Estimates for ideal, clean interfaces

Fm-3m PaN(111) on P63/mmc Ti2GaN(0001) by surrogate r2SCAN+rVV10 => work of separation per unit area 3.66 J m⁻²
ZrO2(001) (P42/nmc) on top of CuCl(110) (F-43m) by surrogate r2SCAN+rVV10 => work of separation per unit area 0.9 J m⁻²
Ag3PO4(100) (P-43n) on top of BaZrO3(100) (Pm-3m) by surrogate r2SCAN+rVV10 => work of separation per unit area 1.6 J m⁻²
YGe(001) (Cmcm) on top of TiB(001) (Pnma) by surrogate r2SCAN+rVV10 => work of separation per unit area 2.59 J m⁻²